{"compound": "W", "space_group": "Pm-3n", "system": "dilute Pd solute", "method": "ML-r²SCAN", "enthalpy of solution from the pure element [eV]": 0.66}
{"compound": "MoTe2 monolayer in contact with Ag(111)", "method": "ML-r2SCAN+rVV10", "ideal work of separation (unrelaxed) [J/m^2]": 0.78}